Calculated results with some random noise added

According to approximate r2SCAN, migration of interstitial Ni in HfSiO4 (I41/amd) (zircon-type, charge +2, unpaired electrons: 2) has a kinetic barrier to long-range diffusion (along [0 0 1]) of 0.69 eV.
At the approximate HSE06 level, Si on Zr's site next to a vacancy of O in monoclinic ZrO2 shows a binding energy with pair and constituents neutral of 1.24 eV.
According to approximate HSE06, the nearest-neighbour pair of P at a site normally held by Si and the Si vacancy in 4H-SiC (P63mc) (remark: P_Si–v_Si can rearrange into a lower defect; v_Si can rearrange into a lower defect) has a binding energy of the -1 complex of 1.46 eV.
According to approximate HSE06, N on O's site next to interstitial Cu in monoclinic HfO2 (P21/c) has a transition level above valence band (+2/+1) of 1.97 eV.